Compound	Theory	Remark	n-type SBH [eV]
hexagonal MoSe₂(0001) covered by cubic TaIr₃(110)	ML-r2SCAN+rVV10 with HSE06 band edges	this method failed a lab check	0.54
tetragonal ZnGa₂S₄(100) covered by TiSi₂(021) (Cmcm)	ML-r2SCAN+rVV10 with HSE06 band edges	this method failed a lab check	1.50
rhombohedral KPrTe₂(10-14) covered by cubic Nb₃Te(110), fit 2	ML-r2SCAN+rVV10 with HSE06 band edges	this method failed a lab check; 4f levels left out	0.23
Pm-3m TiRe(111) on P63/mmc LaSeF(0001)	ML-r2SCAN+rVV10 with HSE06 band edges	this method failed a lab check	0.07
cubic ZrCoBi(110) covered by rhombohedral LaCuO₃(10-14)	ML-r2SCAN+rVV10 with HSE06 band edges	this method failed a lab check	0.90
tetragonal Rb₂HgO₂(001) covered by cubic Ag(100)	ML-r2SCAN+rVV10 with HSE06 band edges	this method failed a lab check	2.61
cubic InAs(110) covered by monoclinic TaSe₃(10-2)	ML-r2SCAN+rVV10 with HSE06 band edges	this method failed a lab check	-0.08
orthorhombic CaSc₂O₄(100) covered by orthorhombic PtGe(101)	ML-r2SCAN+rVV10 with HSE06 band edges	this method failed a lab check	2.60
trigonal Sm₂O₂Se(01-11) covered by cubic Fe(110)	ML-r2SCAN+rVV10 with HSE06 band edges	this method failed a lab check; 4f levels left out	0.96
cubic ZnGa₂O₄(100) covered by cubic Fe(110)	ML-r2SCAN+rVV10 with HSE06 band edges	this method failed a lab check	0.70
rhombohedral Al₂O₃(0001) covered by trigonal PtSe₂(0001)	ML-r2SCAN+rVV10 with HSE06 band edges	this method failed a lab check	5.56
orthorhombic SrCaSi(001) covered by tetragonal CoPt(101)	ML-r2SCAN+rVV10 with HSE06 band edges	this method failed a lab check	0.47
Im-3m Mo(110) on Pnma SrSnO3(010)	ML-r2SCAN+rVV10 with HSE06 band edges	this method failed a lab check	0.12
InSe(0001) (P-6m2) covered by hexagonal Zn(0001)	ML-r2SCAN+rVV10 with HSE06 band edges	this method failed a lab check	-0.26
orthorhombic Sr₃GeO(100) covered by tetragonal FeNi(001)	ML-r2SCAN+rVV10 with HSE06 band edges	this method failed a lab check	0.78
P42/mnm IrO2(100) on F-43m CuI(110)	ML-r2SCAN+rVV10 with HSE06 band edges	this method failed a lab check	1.83